Approximate values from a learned model for known or invented materials (not first-principles results)

Compound	Space group	Theory	Predicted E_gap [eV]
BaNi2AsP	P6/mmm	ML-DFT-HSE06	0.0